Properties predicted by machine learning for real and hypothetical materials (not simulated directly):

With ML-r2SCAN+rVV10, we obtain for In(101) bonded to Zr-terminated SrZrO$_3$(101) (remark: this method failed a lab check) a W$_{sep}$ of 0.72 J m⁻².

With ML-r2SCAN+rVV10, we obtain for Sb(0001) bonded to HfGeO$_4$(001) (remark: this method failed a lab check) a W$_{sep}$ of 0.31 J m⁻².